Machine-learning estimates, not calculations

According to ML-predicted r²SCAN+rVV10, TaSi2 (0001)/LaCuOS (001) (remark: this method failed a lab check: work of separation) has a work of separation of 2.3 J/m².
According to ML-predicted r²SCAN+rVV10, YB2 (10-11)/trigonal GeO2 (10-11) (remark: this method failed a lab check: work of separation) has a work of separation of 3.1 J/m².
At the ML-predicted r²SCAN+rVV10 level, Ge4As2Te7 (0001)/CsICl2 (11-20) shows a work of separation of 0.2 J/m².
At the ML-predicted r²SCAN+rVV10 level, Al (111)/Sb2O3 (100) (remark: this method failed a lab check: a work of adhesion's change between two substrates) shows a work of separation of 0.3 J/m².
According to ML-predicted r²SCAN+rVV10, Aea2 Si2CN4(100) on Fd-3m ZnAl2S4(100) has a work of separation of 1 J/m².
According to ML-predicted r²SCAN+rVV10, Cu (111)/ZnO (10−10) (remark: this method failed a lab check: a work of adhesion's change between two substrates) has a work of separation of 1.6 J/m².
At the ML-predicted r²SCAN+rVV10 level, ScRh3 (111)/InGaO3 (0001) (remark: this method failed a lab check: work of separation) shows a work of separation of 2.5 J/m².
At the ML-predicted r²SCAN+rVV10 level, P-6m2 LiPd(10-10) on P-6m2 NbN(10-11) shows a work of separation of 3.4 J/m².